Estimates, from a fitted model

ML-estimated Young modulus [gigapascals]
P63/mmc Hf2InN: 220
Zr2AlB: 190
Hf0.9Nb0.1C0.97: 450
PrO(NO3): 73
Tb2TiZnO6: 200
Pm-3m BaY0.08Zr0.92O2.95: 230
Ga1.97Fe0.03O3: 220
Ti0.78Ta0.22C: 490
Hf0.49Nb0.51B2: 556
Ba2Al6Cu3Sn7: 80
Fm-3m Ti0.36Ta0.43V0.147W0.063C: 509
Se2Te2As: 36
Pd3Cu2: 140
Y2MnSnO7: 220
Fe13Ga126: 110
Im-3m Sm4FeGa8.43Ge3.57: 110
Mn2Ga2CS5: 62
La2ScH7: 120
Cu4HgPd3: 120
MgP12Ru3: 230
Pnma Zr3Sb2: 130
CuSbSeO: 79
Sr0.8Ca0.2TiO3: 260
Tb4Al2Te3S6: 65